crystal, symmetry, theory, unscreened plasma energy of the conduction electrons [eV]
LuO2Zn, P63/mmc, ML-DFT-r2SCAN, 3.90
Ga5In, P21/m, ML-DFT-r2SCAN, 7.73
AlBiSb, P213, ML-r2SCAN+rVV10, 3.32
Nb4Ru5Ir, P-1, ML-DFT-r2SCAN, 3.54
Ta6Mo4Pt5Se30, C2/m, ML-r2SCAN+rVV10, 1.37
LaSmGe3OsPd2, R3m, ML-DFT-r2SCAN, 3.57
Zr9Ir4PtAu4, Cmmm, ML-DFT-r2SCAN, 3.86
Ti18Cr2Ni11Ge3, I4/mmm, ML-DFT-r2SCAN, 2.28
Er3CoGa3Ge2, P-62m, ML-DFT-r2SCAN, 2.96
Ba2AuP6, C2/m, ML-DFT-r2SCAN, 2.26
Y3InRhIr2Ge2, Amm2, ML-DFT-r2SCAN, 3.49
TiZn2Al, Pmmm, ML-DFT-r2SCAN, 4.40